At the ML model of a dielectric-dependent hybrid + spin-orbit coupling level, the β-Al$_{0.25}$In$_{0.5}$Ga$_{1.25}$O$_3$–β-(In$_x$Ga$_{1-x}$)$_2$O$_3$ (x = 0.125) heterointerface, pseudomorphic on β-Al$_{0.75}$Ga$_{1.25}$O$_3$(001) (remark: this method failed a lab check) shows a valence band lineup (first layer measured from the second layer) of 0.20 eV.

According to an ML model of a dielectric-dependent hybrid + spin-orbit coupling, the KTaO$_3$–Ca$_x$Pb$_{1-x}$SnO$_3$ (x = 0.5) heterointerface, pseudomorphic on Ba$_{0.5}$Pb$_{0.5}$SnO$_3$(001) (remark: this method failed a lab check) has a valence band lineup (first layer measured from the second layer) of -0.44 eV.

According to an ML model of a dielectric-dependent hybrid + spin-orbit coupling, the SrSnO$_3$–KNb$_x$Sb$_{1-x}$O$_3$ (x = 0.5) heterointerface, pseudomorphic on SrGeO$_3$(001) (remark: this method failed a lab check) has a valence band lineup (first layer measured from the second layer) of -0.06 eV.

According to an ML model of a dielectric-dependent hybrid + spin-orbit coupling, the β-LuGaO$_3$–β-Ga$_2$O$_3$ heterointerface, pseudomorphic on β-Ga$_2$O$_3$($\bar{2}$01) (remark: this method failed a lab check) has a valence band lineup (first layer measured from the second layer) of 0.30 eV.

At the ML model of a dielectric-dependent hybrid + spin-orbit coupling level, the KTa$_x$Sb$_{1-x}$O$_3$ (x = 0.75)–PbTiO$_3$ heterointerface, pseudomorphic on KTa$_{0.25}$Sb$_{0.75}$O$_3$(001) (remark: this method failed a lab check) shows a valence band lineup (first layer measured from the second layer) of -1.50 eV.

According to an ML model of a dielectric-dependent hybrid + spin-orbit coupling, the β-AlGaO$_3$–β-(Al$_x$In$_{1-x}$)$_2$O$_3$ (x = 0.75) heterointerface, pseudomorphic on β-Ga$_2$O$_3$($\bar{2}$01) (remark: this method failed a lab check) has a valence band lineup (first layer measured from the second layer) of -0.14 eV.

According to an ML model of a dielectric-dependent hybrid + spin-orbit coupling, the β-(Al$_x$Ga$_{1-x}$)$_2$O$_3$ (x = 0.75)–β-Al$_x$In$_{1-x}$GaO$_3$ (x = 0.5) heterointerface, pseudomorphic on β-Ga$_2$O$_3$(001) (remark: this method failed a lab check) has a valence band lineup (first layer measured from the second layer) of -0.51 eV.

According to an ML model of a dielectric-dependent hybrid + spin-orbit coupling, the BaSn$_x$Ti$_{1-x}$O$_3$ (x = 0.25)–LaAl$_x$Sc$_{1-x}$O$_3$ (x = 0.5) heterointerface, pseudomorphic on KNbO$_3$(001) (remark: this method failed a lab check) has a valence band lineup (first layer measured from the second layer) of -0.02 eV.